These calculated values have been blurred a little, so none is exact

| formula | case | functional | migration energy (along [0 0 1]) [eV] |
|---|---|---|---|
| SiO2 | Ca interstitial with charge +2, α-quartz | approximate HSE06 | 0.48 |